Surrogate-model predictions

Crystal; Symmetry; Case; Method; Result
wurtzite GaN; -; hydrogen atom at an interstitial site beside beryllium in place of one gallium atom; surrogate HSE06; binding energy (positive if they attract) (Fermi level at the conduction band's bottom) 0.91 eV
orthorhombic Si2N2O; -; C atom occupying a N site next to In in place of one Si atom; estimated HSE06; binding energy (positive if they attract) (C_N(+1) + In_Si(+1) → C_N–In_Si(+2)) 1.29 eV
zinc-blende GaP; F-43m; Mn_i defect paired with one Ca atom in place of a host Ga atom at nearest-neighbour distance; estimated HSE06; equilibrium binding energy at the conduction band's bottom 0.23 eV
A-type La2O3; -; B on La's site next to In on La's site; surrogate HSE06; binding energy (positive if they attract) (B_La(+2) + In_La(0) → B_La–In_La(+2)) 0.51 eV